Surrogate-model predictions

{"compound": "orthorhombic Pt2Ge3 (100)/rhombohedral MoB2 (10-11) interface", "method": "ML-r²SCAN+rVV10", "work of separation [J/m^2]": 3.54}
{"compound": "Fm-3m Ir(110) on I-43d Y2C3(110)", "method": "ML-r²SCAN+rVV10", "work of separation [J/m^2]": 4.22}
{"compound": "cubic YPd3 (100)/cubic SrPd2 (100) interface", "method": "ML-r²SCAN+rVV10", "work of separation [J/m^2]": 2.84}
{"compound": "hexagonal ZrB2 (10-11)/cubic LaRu2 (110) interface", "method": "ML-r²SCAN+rVV10", "work of separation [J/m^2]": 4}